Surrogate-model predictions for known or invented materials

Crystal & Symmetry & System & Method & Remark & Result \\
\hline
a-Si$_{0.37}$As$_{0.07}$Sb$_{0.25}$Se$_{0.31}$ & - & - & an ML model of a learned potential & - & mass density 4.2 g/cm3 \\
a-As$_{0.16}$Sb$_{0.16}$Se$_{0.68}$ & - & - & ML-r2SCAN+rVV10 & a learned potential made the glass & formation energy per atom (E$_{form}$) -0.1 eV per atom \\
C10H8CaF4O6 & Pa-3 & (110) surface, from the bulk band edges & ML-HSE06 & - & IP 7.9 eV \\
cubic Ge(100)/tetragonal BAsO$_4$(100) interface & - & - & ML-r2SCAN+rVV10 with HSE06 band edges & - & valence-band offset (Ge minus BAsO$_4$) 5.9 eV \\